Estimates, from a fitted model

# ML-estimated lattice constant a [Å]; ML-estimated highest zone-center phonon frequency [cm⁻¹]; ML-estimated volume per atom [Å³]
bismuth lead sulfide (Bi2Pb2S5) [P41212] = 5.273 280 25.6
Sr2Ti0.8In0.2O3F2 [P4/nmm] = 4.032 840 14.28
Fe1.8Ni0.96Rh0.24P0.75As0.25 [I-4] = 9.68 410 11.95
Cr0.17Ga1.83O3 [R-3c] = 5.426 760 10.13
aluminum antimonide (Al2Sb) [Fd-3m] = 6.183 310 22.6
cadmium cobalt phosphide (Cd6Co16P7) [Fm-3m] = 6.89 420 12.75
RbFeH6O2F6 [Pa-3] = 8.26 2500 11.28
LaSiBr [P-3m1] = 4.181 390 26.7
CuCo2S3.34Se0.66 [Fd-3m] = 9.11 400 15.40
Pd0.9Pt0.1 intermetallic [Fm-3m] = 5.792 220 14.81
Bi4Ti2S3O7 [I41/amd] = 4.530 640 15.74
Te3Se [P42/mnm] = 4.931 180 31.2
strontium potassium iridium phosphide (SrKIr4P4) [P4/mmm] = 4.571 460 18.93
calcium zinc tungsten oxide (Ca2ZnWO6) [I4/m] = 5.617 840 11.71
barium cobalt phosphide (BaCo2P) [Fm-3m] = 4.459 360 18.83
NaP3Pb4O12 [I-42d] = 9.65 1100 14.31
barium ytterbium copper oxide (Ba5Yb8Cu4O21) [I4/m] = 7.29 640 13.59
SmLu0.8AsRu0.2O0.41F0.59 [P4/nmm] = 4.870 440 19.85
praseodymium iron nickel antimonide (Pr0.9Fe3.9Ni0.1Sb12) [Im-3] = 9.39 250 22.3
TmFeP [F-43m] = 5.944 350 16.43
Sn5W2 intermetallic [R-3m] = 8.66 210 21.3
La4Ge3Se12 [R3c] = 11.74 280 26.5
manganese silver phosphide (MnAg5P) [P4/mmm] = 4.182 250 16.99
TmNi4Al8 intermetallic [I4/mmm] = 8.20 410 14.62
Y0.5Sc0.5Mn2.06Zn12.23Al7.71 [Fd-3m] = 11.88 340 15.50
SrMg1.2Ga0.8 intermetallic [P4/nmm] = 6.027 230 29.3
SMn2As2 [P-3m1] = 4.060 310 17.71
Ge0.6In0.4 [Fd-3m] = 11.07 210 23.3
CdNiBi intermetallic [F-43m] = 6.45 170 20.4
Na2Se(HO)6 [R-3] = 8.42 2600 10.58
scandium titanium oxide (ScTi3O) [Pm-3m] = 4.161 470 15.12
RbB(NH2)4 [P4/n] = 8.33 3900 10.03